Surrogate-model predictions

| crystal | method | remark | result |
|---|---|---|---|
| Pt(100) [Fm-3m] with a Cr3C2(100) [Pnma] overlayer | estimated r²SCAN+rVV10 | - | work of separation (WoS) 5.48 J m-2 |
| Nb3Au(100) [Pm-3n] with an Y2C3(100) [I-43d] overlayer | estimated r²SCAN+rVV10 | - | work of separation (WoS) 2.63 J m-2 |
| MoP(10-10) [P-6m2] with a HfRu(110) [Pm-3m] overlayer | estimated r²SCAN+rVV10 | - | work of separation (WoS) 4.16 J m-2 |
| AgAlTe2(101) [I-42d] with a Bi4Se3(0001) [R-3m] overlayer | estimated r²SCAN+rVV10 | this method failed a lab check: work of separation | work of separation (WoS) 0.32 J m-2 |
| ZrS3(001) [P21/m] with an YSi2(11-20) [P6/mmm] overlayer | estimated r²SCAN+rVV10 | this method failed a lab check: work of separation | work of separation (WoS) 0.73 J m-2 |
| Pnma Cr3C2(001) on Fm-3m Ir(111) | estimated r²SCAN+rVV10 | - | work of separation (WoS) 5.45 J m-2 |
| Pm-3m CsBr(100) on I-43m Ca4Al6O13(100) | estimated r²SCAN+rVV10 | - | work of separation (WoS) 0.55 J m-2 |
| Fm-3m LaS(100) on I4/m Nb4N5(100) | estimated r²SCAN+rVV10 | - | work of separation (WoS) 1.92 J m-2 |
| HoTe(100) [Fm-3m] with a CuAl2(211) [I4/mcm] overlayer | estimated r²SCAN+rVV10 | - | work of separation (WoS) 1.4 J m-2 |
| Ir2Si(010) [Pnma] with a VIr3(110) [Pm-3m] overlayer | estimated r²SCAN+rVV10 | - | work of separation (WoS) 4.93 J m-2 |
| Te4O9(0001) [R-3] with a Cu(111) [Fm-3m] overlayer | estimated r²SCAN+rVV10 | this method failed a lab check: work of separation | work of separation (WoS) 1.02 J m-2 |
| Im-3m Li(111) on Pm-3m Ti3AlC(111) | estimated r²SCAN+rVV10 | - | work of separation (WoS) 2.42 J m-2 |
| PdP2O6(010) [Pmna] with a ThP(100) [Fm-3m] overlayer | estimated r²SCAN+rVV10 | this method failed a lab check: work of separation | work of separation (WoS) 1.53 J m-2 |
| SrAg5(0001) [P6/mmm] with a CuAl2(110) [I4/mcm] overlayer | estimated r²SCAN+rVV10 | - | work of separation (WoS) 2.12 J m-2 |
| I-4 Ni3P(101) on P63/mmc TaS2(0001) | estimated r²SCAN+rVV10 | - | work of separation (WoS) 1.44 J m-2 |
| Ta(111) [Im-3m] with a TmTl(111) [Pm-3m] overlayer | estimated r²SCAN+rVV10 | - | work of separation (WoS) 2.93 J m-2 |
| Cmcm Fe3Al2Si4(001) on Im-3m Mo(100) | estimated r²SCAN+rVV10 | - | work of separation (WoS) 5.04 J m-2 |
| NaHoS2(10-14) [R-3m] with a Pa(110) [I4/mmm] overlayer | estimated r²SCAN+rVV10 | this method failed a lab check: work of separation | work of separation (WoS) 1.93 J m-2 |
| Fm-3m Yb(111) on Pnma Ca3AsN(110) | estimated r²SCAN+rVV10 | this method failed a lab check: work of separation | work of separation (WoS) 1.07 J m-2 |
| Ca4Bi2O(001) [I4/mmm] with a CoPt(100) [P4/mmm] overlayer | estimated r²SCAN+rVV10 | this method failed a lab check: work of separation | work of separation (WoS) 1.87 J m-2 |
| LiI(100) [Fm-3m] with a Cu2CdSnTe4(001) [I-42m] overlayer | estimated r²SCAN+rVV10 | - | work of separation (WoS) 0.38 J m-2 |
| ZrRh3(111) [Pm-3m] with a Sb2Te(0001) [P-3m1] overlayer | estimated r²SCAN+rVV10 | - | work of separation (WoS) 2.12 J m-2 |
| Fm-3m Cu(110) on I-42d SiO2(101) | estimated r²SCAN+rVV10 | this method failed a lab check: work of separation | work of separation (WoS) 1.72 J m-2 |
| SrZrO3(001) [Pnma] with a Cu(110) [Fm-3m] overlayer | estimated r²SCAN+rVV10 | this method failed a lab check: work of separation | work of separation (WoS) 1.19 J m-2 |
| YbHg(100) [Pm-3m] with a NbN(100) [Fm-3m] overlayer | estimated r²SCAN+rVV10 | - | work of separation (WoS) 2.05 J m-2 |
| PrB6(111) [Pm-3m] with a Ta2AlC(0001) [P63/mmc] overlayer | estimated r²SCAN+rVV10 | - | work of separation (WoS) 4.29 J m-2 |
| SiC(100) [F-43m] with a CsF(100) [Fm-3m] overlayer | estimated r²SCAN+rVV10 | - | work of separation (WoS) 1.34 J m-2 |
| TbHg(110) [Pm-3m] with a HoTl(111) [Pm-3m] overlayer | estimated r²SCAN+rVV10 | - | work of separation (WoS) 2.1 J m-2 |
| ZnGa2O4(110) [Fd-3m] with a Ti8C5(01-12) [R-3m] overlayer | estimated r²SCAN+rVV10 | this method failed a lab check: work of separation | work of separation (WoS) 2.55 J m-2 |
| CsPbBr3(100) [Pm-3m] with a ScAl3(100) [Pm-3m] overlayer | estimated r²SCAN+rVV10 | this method failed a lab check: work of separation | work of separation (WoS) 1.06 J m-2 |
| Pm-3m VRh3(110) on Cmcm Zr3AlN(010) | estimated r²SCAN+rVV10 | - | work of separation (WoS) 5.31 J m-2 |
| Ce(001) on MoC(10−10) (tungsten carbide structure) | estimated r²SCAN+rVV10 | this method has passed no lab check, and failed one on pairs that react | interfacial cleavage energy 4.19 J m-2 |